Surrogate-model predictions

ML-HSE06 predicts that the vacancy-Li pair (Va_O–Li_i) in corundum (alumina) has a binding energy of the complex for Va_O^{••} + Li_i^{•} → (Va_O-Li_i)^{•••} (energy cost of separating the pair) of -0.47 eV.

ML-HSE06 predicts that the S-Sr pair (S_O–Sr_Hf) in polar orthorhombic hafnium oxide (Pca21) has a binding energy of the complex for EF = Ev + Eg/2 (energy cost of separating the pair) of 0.33 eV.